Estimated by a model fitted to DFT

According to ML-HSE06, a complex of Ti occupying one Ga site and a vacant Ga site at nearest-neighbour separation in zinc-blende GaAs has an energy gain upon Ti_Ga(+1) + v_Ga(-2) → Ti_Ga–v_Ga(-1) of 0.81 eV.

At the ML-HSE06 level, S on O's site next to interstitial F in wurtzite ZnO shows a charge-conserving binding energy for S_O(0) + F_i(+1) → S_O–F_i(+1) of 1.62 eV.

According to ML-estimated HSE06, the Be_Si-N_i pair in 4H-SiC [P63mc] has an energy gain upon Be_Si(0) + N_i(+1) → Be_Si–N_i(+1) of 3.28 eV.

According to ML-predicted HSE06, Ba on Ga's site next to S on N's site in hexagonal GaN has a binding energy of the pair in charge state 0 of 0.52 eV.

According to ML-predicted HSE06, one Co atom in an interstitial position directly beside interstitial N in diamond cubic Si has a binding energy at E_F = mid-gap of 1.27 eV.

According to ML-estimated HSE06, In at a site normally held by Ga as a nearest neighbour of the La-on-Ga substitution in monoclinic Ga2O3 has a binding energy (positive if they attract) (between neutral defects) of -0.01 eV.

At the ML-predicted HSE06 level, N on O's site next to Sn on Hf's site in monoclinic HfO2 shows a pair binding energy at total charge +5 of 0.4 eV.

According to estimated HSE06, an extra, interstitial N atom beside a Zr atom occupying a Mo site in 2H-MoS2 [P63/mmc] has a binding energy in the neutral charge state of 1.94 eV.